Properties predicted by machine learning for possibly hypothetical materials (not calculations).

At the ML-r2SCAN level, a (111)-oriented cubic GaIrFe$_{2}$ surface [#216] shows a work function of 4.40 eV.
According to ML-r²SCAN on a learned potential's paths, S vacancy migration in trigonal Sc$_{3}$GeS$_{2}$ [#164] (path: the easiest) has a barrier height for migration of 2.78 eV.
According to ML-r2SCAN, SrLaCu [Pmma] (remark: without LO-TO splitting) has a highest phonon wavenumber at q = 0 (without LO–TO splitting) of 144 cm⁻¹.
According to ML-r²SCAN+rVV10, monoclinic S$_{4}$H$_{9}$N [#14] has a conduction-band effective mass of 1.25 m₀.
At the ML-r2SCAN level, triclinic SnAgZn$_{4}$GdSrO$_{8}$ [#2] (evaluated at temperature T = 300 K) shows a lattice thermal conductivity κ$_{pure}$ of isotopically pure material of 2.55 W/m·K.
At the ML-r2SCAN level, a Cd$_{3}$Ni/a-Al$_{2}$O$_{3}$ gate stack (remark: a learned potential made the glass) shows an ideal work of separation with unrelaxed surfaces of 0.53 J/m².
According to ML-r²SCAN+rVV10, triclinic C$_{8}$H$_{3}$Cl$_{3}$N$_{2}$O$_{2}$ [#2] has a conduction-band effective mass of 5.9 m₀.
According to ML-HSE06 with spin–orbit coupling, the GaAs$_{1-x}$P$_{x}$ (x = 0.0625)/AlAs$_{1-x}$Sb$_{x}$ (x = 0.875) interface grown on InP(001) (remark: this method failed a lab check) has a CBO (AlAs$_{0.125}$Sb$_{0.875}$ relative to GaAs$_{0.9375}$P$_{0.0625}$) of 0.63 eV.
At the ML-r²SCAN+rVV10 with HSE06 band edges level, a Hf-for-Ge substitution in tetragonal Ga$_{4}$GeSb$_{2}$Te [#121] (remark: further charges may be stable) shows an E(+/0) - E$_{VBM}$ of 0.01 eV.
According to ML-r2SCAN, trigonal TaMgAsO$_{6}$ [#163] (evaluated at temperature T = 300 K) has a lattice thermal conductivity κ$_{pure}$ of isotopically pure material of 6.1 W/m·K.
According to ML-r2SCAN, melt-quenched amorphous Al-P-Y (26 at.% P and 22 at.% Y, balance Al) (remark: a learned potential made the glass; the modulus is about 15% above a fully relaxed glass's) has a modulus of elasticity of 92 GPa.
At the ML-r2SCAN level, orthorhombic FrB$_{3}$H$_{8}$ [#63] (remark: without LO-TO splitting) shows a highest phonon wavenumber at q = 0 (without LO–TO splitting) of 2564 cm⁻¹.